Surrogate-model predictions for possibly hypothetical materials (not simulated directly):

With ML-r2SCAN+rVV10, we obtain for GaSiBr5Cl in P-1, #2 a predicted band gap of 3.6 eV.
With ML-DFT (r2SCAN), we obtain for Na2MgHfSe4 in C2/c, #15 a predicted band gap of 1.8 eV.